Predictions of a model fitted to DFT for known or invented materials (not simulated directly)

ML-r2SCAN predicts that Ti₂RhPdGa₂ (space group P-6m2) has an elastic constant (C33) of 208 GPa.
ML-r2SCAN+U gives Bi₂SrTiO₆ (space group P2₁/c) an elastic constant (C33) of 141 GPa.
ML-r2SCAN+U predicts that CoMoF₅ (space group P2₁/c) has an elastic constant (C33) of 91 GPa.
ML-r2SCAN+rVV10 predicts that BeZnGe2Sb4 (space group I-4) has an elastic constant (C33) of 96 GPa.
ML-r2SCAN+rVV10 gives YCu₂Sb₂O₄Sn₂ (space group I4/mmm) an elastic constant (C33) of 90 GPa.
ML-r2SCAN+U predicts that SrOs₂AsF₈ (space group P-1) has an elastic constant (C33) of 87 GPa.
ML-r2SCAN predicts that CaAgIn₂Sn (space group I4mm) has an elastic constant (C33) of 94 GPa.
ML-r2SCAN predicts that VCo3Ir (space group Cm) has an elastic constant (C33) of 370 GPa.
ML-r2SCAN+U gives LaTi₁₁O₂₀ (space group P-1) an elastic constant (C33) of 274 GPa.
ML-r2SCAN+rVV10 and r2SCAN gives BaAg₂ZrS₄ (space group I222) an elastic constant (C33) of 58 GPa.
ML-r2SCAN predicts that Sc3CuGa5 (space group P4/mmm) has an elastic constant (C33) of 156 GPa.
ML-r2SCAN+U gives SrLaSb2O6 (space group P4/mmm) an elastic constant (C33) of 241 GPa.
ML-r2SCAN+rVV10 predicts that Ga₄H₈Br₂O₂Ag (space group P2₁/c) has an elastic constant (C33) of 28 GPa.
ML-r2SCAN gives ErMo₄Al₈ (space group I4/mmm) an elastic constant (C33) of 292 GPa.
ML-r2SCAN+U gives BiNiV₂O₈ (space group P-3m1) an elastic constant (C33) of 145 GPa.
ML-r2SCAN+rVV10 predicts that Ba₂Cr₅S₁₀ (space group P-1) has an elastic constant (C33) of 90 GPa.
ML-r2SCAN predicts that Cu3P (space group Pnma) has an elastic constant (C33) of 201 GPa.
ML-r2SCAN gives Lu₃CuBi₂O₉ (space group P1) an elastic constant (C33) of 148 GPa.
ML-r2SCAN gives ordered Sr₃.₇₅Ca₁.₂₅Mo₄O (space group P321) an elastic constant (C33) of 76 GPa.
ML-r2SCAN+rVV10 predicts that Ba₂FePN (space group P2₁/m) has an elastic constant (C33) of 76 GPa.
ML-r2SCAN+rVV10 gives Ca₅YTe₆ (space group C2/m) an elastic constant (C33) of 74 GPa.
ML-r2SCAN predicts that barium fluorotitanate (space group R-3) has an elastic constant (C33) of 82 GPa.
ML-r2SCAN predicts that Ca₃Ag₂Ga₄ (space group C2/m) has an elastic constant (C33) of 90 GPa.
ML-r2SCAN+rVV10 gives TeKO₃F (space group P2₁/c) an elastic constant (C33) of 64 GPa.